Properties predicted by machine learning (not calculations):

Mg₃V deposited on HfO₂, with 2 O/nm² at the interface; ML-r2SCAN meta-GGA (remark: a learned potential made the glass); unrelaxed interfacial separation energy per unit area 2.53 J m-2
a-As–Sb–Te (17 at.% As, 13 at.% Sb and 70 at.% Te); ML-r2SCAN+rVV10 (remark: a learned potential made the glass); Young's modulus (Y) 20.1 GPa
O₂RhMn₃ [P3̄m1]; ML-r2SCAN meta-GGA; predicted band gap 0.00 eV
LaPaN2S [I4mm]; ML-r2SCAN meta-GGA; mh* 0.86 m_0